Estimates from a network trained on simulations for known or invented materials (not calculations).

Q: What does ML-DD-RSH-CAM give for the V_N defect in Be4HfN4 (space group Immm, No. 71) (remark: further charges may be stable)?
A: The (+/0) CTL above the VBM is 3.0 eV.

Task: estimate the ML-hybrid DFT (HSE06) result for the Zn_Se defect in Mg5Be8Zn12Se25 (space group P3m1, No. 156) (remark: further charges may be stable).
Answer: (+/0) CTL above the VBM 1.6 eV

Task: estimate the ML-hybrid DFT (HSE06) result for the W_Nb defect in Sr4Nb2O9 (space group P63/m, No. 176) (remark: further charges may be stable).
Answer: (+/0) CTL above the VBM 4.0 eV

Q: What does ML-hybrid DFT (HSE06) give for the v_O defect in Sr2AlVO6 (space group Fm-3m, No. 225) (remark: further charges may be stable)?
A: The (+/0) CTL above the VBM is 2.7 eV.

Q: What does ML-r2SCAN with HSE06 band edges give for interstitial H in BeAl2ZnGa2O8 (space group P3m1) (remark: further charges may be stable)?
A: The (+/0) CTL above the VBM is 4.4 eV.

Q: What does ML-DD-RSH-CAM give for the Al_C defect in SiC (space group F-43m, No. 216) (remark: further charges may be stable)?
A: The (+/0) CTL above the VBM is 1.4 eV.

Q: What does ML-r2SCAN with HSE06 band edges give for the V_Hf defect in NaLi3HfO4 (space group R3, No. 146) (remark: further charges may be stable)?
A: The (+/0) CTL above the VBM is 1.5 eV.

Task: estimate the ML-r2SCAN with HSE06 band edges result for the Ac_i defect in AcAlTeO6 (space group P-31c, No. 163) (remark: further charges may be stable).
Answer: (+/0) CTL above the VBM 4.4 eV

Task: estimate the ML-hybrid DFT (HSE06) result for the Ga_Zn defect in Zn2TiO4 (space group P4322, No. 95) (remark: further charges may be stable).
Answer: (+/0) CTL above the VBM 3.6 eV

Q: What does ML-DD-RSH-CAM give for Br on O's site in PdSeO3 (space group C2/m) (remark: further charges may be stable)?
A: The (+/0) CTL above the VBM is 2.1 eV.

Task: estimate the ML-hybrid DFT (HSE06) result for the Li_Ca defect in CaGa2O4 (space group Pna21, No. 33) (remark: further charges may be stable).
Answer: (+/0) CTL above the VBM 0.6 eV

Task: estimate the ML-hybrid DFT (HSE06) result for the F_Se defect in CdInPSe (space group R3m, No. 160) (remark: further charges may be stable).
Answer: (+/0) CTL above the VBM 1.3 eV

Q: What does ML-r2SCAN+rVV10 with HSE06 band edges give for V on Ge's site in GeSb2Te4 (space group R3m) (remark: further charges may be stable)?
A: The (+/0) CTL above the VBM is 0.0 eV.

Task: estimate the ML-DD-RSH-CAM result for the V_Se defect in YCe2In3Se6 (space group C2/m, No. 12) (remark: further charges may be stable).
Answer: (+/0) CTL above the VBM 0.9 eV

Q: What does ML-DD-RSH-CAM give for the O_i defect in CaSO4 (space group Pnma, No. 62) (remark: further charges may be stable)?
A: The (+/0) CTL above the VBM is 3.0 eV.

Q: What does ML-hybrid DFT (HSE06) give for the C_i defect in SnC (space group P3m1, No. 156) (remark: further charges may be stable)?
A: The (+/0) CTL above the VBM is 0.9 eV.

Q: What does ML-DD-RSH-CAM give for the W_Sb defect in BiSb3O9 (space group P21/m, No. 11) (remark: further charges may be stable)?
A: The (+/0) CTL above the VBM is 3.7 eV.

Task: estimate the ML-hybrid DFT (HSE06) result for V on Hf's site in HfTiO4 (space group P-1) (remark: further charges may be stable).
Answer: (+/0) CTL above the VBM 1.9 eV

Task: estimate the ML-r2SCAN with HSE06 band edges result for the Mg_Na defect in Na4HgSb2 (space group R-3m, No. 166) (remark: further charges may be stable).
Answer: (+/0) CTL above the VBM 1.1 eV

Task: estimate the ML-r2SCAN with HSE06 band edges result for interstitial Si in Cu2SiSe3 (space group Cc) (remark: further charges may be stable).
Answer: (+/0) CTL above the VBM 0.6 eV

Q: What does ML-hybrid DFT (HSE06) give for the Br_K defect in KOH·3H2O (space group P21/c, No. 14) (remark: further charges may be stable)?
A: The (+/0) CTL above the VBM is 2.2 eV.

Q: What does ML-r2SCAN with HSE06 band edges give for F on S's site in Al2GeSiS6 (space group Cc) (remark: further charges may be stable)?
A: The (+/0) CTL above the VBM is 2.1 eV.

Task: estimate the ML-DD-RSH-CAM result for the Zr_Sr defect in Sr7Zr(GaO3)6 (space group R-3, No. 148) (remark: further charges may be stable).
Answer: (+/0) CTL above the VBM 6.1 eV

Task: estimate the ML-hybrid DFT (HSE06) result for the V_Bi defect in NiBiO4 (space group C2/m, No. 12) (remark: further charges may be stable).
Answer: (+/0) CTL above the VBM 0.9 eV

Q: What does ML-r2SCAN with HSE06 band edges give for the Fe_Cd defect in CdZnS2 (space group Pmn21, No. 31) (remark: further charges may be stable)?
A: The (+/0) CTL above the VBM is 0.9 eV.

Q: What does ML-hybrid DFT (HSE06) give for the H_i defect in TaAlC2 (space group I-42d, No. 122) (remark: further charges may be stable)?
A: The (+/0) CTL above the VBM is 1.6 eV.

Task: estimate the ML-hybrid DFT (HSE06) result for the Al_Li defect in Li4BiSc3S8 (space group R-3m, No. 166) (remark: further charges may be stable).
Answer: (+/0) CTL above the VBM 2.2 eV

Q: What does ML-r2SCAN+rVV10 with HSE06 band edges give for the Sb_i defect in InScSb2 (space group I-42d, No. 122) (remark: further charges may be stable)?
A: The (+/0) CTL above the VBM is 0.5 eV.

Q: What does ML-hybrid DFT (HSE06) give for the Tm_Ca defect in Ca6GaN5 (space group P63/mcm, No. 193) (remark: further charges may be stable; 4f levels left out)?
A: The (+/0) CTL above the VBM is 1.6 eV.

Task: estimate the ML-r2SCAN with HSE06 band edges result for the V_H defect in Fr2Ge(NH2)6 (space group R-3, No. 148) (remark: further charges may be stable).
Answer: (+/0) CTL above the VBM 1.8 eV

Q: What does ML-hybrid DFT (HSE06) give for the V_O defect in CaHfO3 (space group Pnma, No. 62) (remark: further charges may be stable)?
A: The (+/0) CTL above the VBM is 4.6 eV.

Task: estimate the ML-r2SCAN with HSE06 band edges result for the Si_V defect in LaV3S9 (space group P21/m, No. 11) (remark: further charges may be stable).
Answer: (+/0) CTL above the VBM 0.5 eV